Crystal, Space group, System, Theory, Work function [eV]
orthorhombic Ba6Sb3Se(110) surface, Cmc2_1, -, ML-r2SCAN+rVV10, 2.35
cubic Sc3TaAl4Si2Ni6(331) surface, Fm-3m, -, ML-DFT (r2SCAN), 3.98
orthorhombic SmRu2Si2(100) surface, Pnma, -, ML-DFT-LDA, 3.63
rhombohedral W3GeTe3(10-11) surface, R-3, -, ML-DFT (r2SCAN), 4.81
monoclinic Y3Cu2Ge4(11-1) surface, C2/m, -, ML-DFT (r2SCAN), 3.51
tetragonal ScPd5Sn(111) surface, P4/mmm, -, ML-DFT-LDA, 4.74
TiTaGe, P-62m, (10-10) surface, ML-DFT (r2SCAN), 4.16
orthorhombic Hg2Si4Ge3(110) surface, Cmce, -, ML-DFT (r2SCAN), 4.56